{"compound": "tetragonal Ca3BaSe4 (calcium barium selenide)", "space_group": "P4/mmm, tetragonal", "method": "ML-r²SCAN", "mean lattice thermal conductivity with one isotope of each element at 300 K by the Boltzmann equation in r2SCAN [W/(m K)]": 5.4}
{"compound": "orthorhombic HgAg2GeS4", "space_group": "Pmn21, orthorhombic", "method": "ML-r²SCAN", "static permittivity": 12.8}